Machine-learning estimates (not calculations)

When the Pd (001)/ZrO2-ended BaZrO3 (001) interface is calculated with ML-r2SCAN+rVV10 with HSE06 band edges, the Φ_Bn is 2.29 eV.

We ran ML-r2SCAN+rVV10 with HSE06 band edges on RuAl(110) on AlF3(11−20) (rhombohedral trifluoride structure) and found that its Φ_Bn is 2.05 eV.

We ran ML-r2SCAN+rVV10 with HSE06 band edges on the Pt (001)/BaO (110) interface and found that its Φ_Bn is 1.31 eV.

When Ag(001) on Y2O3(110) (bixbyite structure) is calculated with ML-r2SCAN+rVV10 with HSE06 band edges, the Φ_Bn is 2.64 eV.

We ran ML-r2SCAN+rVV10 with HSE06 band edges on the TiAl (101)/Zr-ended CaZrO3 (010) interface and found that its Φ_Bn is 1.56 eV.

When the Ir (001)/Sc2Si2O7 (110) interface is calculated with ML-r2SCAN+rVV10 with HSE06 band edges, the Φ_Bn is 2.47 eV.

When the Bi (0001)/MoO3 (100) interface is calculated with ML-r2SCAN+rVV10 with HSE06 band edges, the Φ_Bn is 0.43 eV.

We ran ML-r2SCAN+rVV10 with HSE06 band edges on the Cu (001)/Y2Si2O7 (111) interface and found that its Φ_Bn is 2.36 eV.

When the Pt3Sn (111)/MgWO4 (010) interface is calculated with ML-r2SCAN+rVV10 with HSE06 band edges, the Φ_Bn is 1.31 eV.

When the Ag (001)/Y2Si2O7 (111) interface is calculated with ML-r2SCAN+rVV10 with HSE06 band edges, the Φ_Bn is 2.49 eV.

When Os(0001) on CaZrO3(001) (orthorhombic perovskite structure) is calculated with ML-r2SCAN+rVV10 with HSE06 band edges, the Φ_Bn is 2.06 eV.

We ran ML-r2SCAN+rVV10 with HSE06 band edges on the Ni (111)/Li2O (110) interface and found that its Φ_Bn is 3.62 eV.

When the Os (0001)/Li2O (110) interface is calculated with ML-r2SCAN+rVV10 with HSE06 band edges, the Φ_Bn is 3.74 eV.

We ran ML-r2SCAN+rVV10 with HSE06 band edges on the Ga (010)/Si2N2O (110) interface and found that its Φ_Bn is 4.02 eV.

When Ni(001) on LiYF4(112) (scheelite structure) is calculated with ML-r2SCAN+rVV10 with HSE06 band edges, the Φ_Bn is 4.06 eV.

When the Bi (0001)/Zr-ended SrZrO3 (010) interface is calculated with ML-r2SCAN+rVV10 with HSE06 band edges, the Φ_Bn is 2.63 eV.

We ran ML-r2SCAN+rVV10 with HSE06 band edges on the Rh (111)/CaTiO3 (100) interface and found that its Φ_Bn is 0.44 eV.

We ran ML-r2SCAN+rVV10 with HSE06 band edges on Cu(111) on CaF2(111) (fluorite structure) and found that its Φ_Bn is 3.99 eV.

We ran ML-r2SCAN+rVV10 with HSE06 band edges on Mg(0001) on SnO2(110) (rutile structure) and found that its Φ_Bn is -0.63 eV.

When Fe(110) on HfO2(001) (baddeleyite structure) is calculated with ML-r2SCAN+rVV10 with HSE06 band edges, the Φ_Bn is 1.64 eV.

We ran ML-r2SCAN+rVV10 with HSE06 band edges on the Ir (111)/MgWO4 (010) interface and found that its Φ_Bn is 1.15 eV.

When the Ni (111)/corundum-type In2O3 (01−12) interface is calculated with ML-r2SCAN+rVV10 with HSE06 band edges, the Φ_Bn is -0.10 eV.

We ran ML-r2SCAN+rVV10 with HSE06 band edges on La(111) on Hf-ended SrHfO3(101) (orthorhombic perovskite structure) and found that its Φ_Bn is 1.21 eV.

We ran ML-r2SCAN+rVV10 with HSE06 band edges on the Ti (0001)/LiTaO3 (11−20) interface and found that its Φ_Bn is 0.86 eV.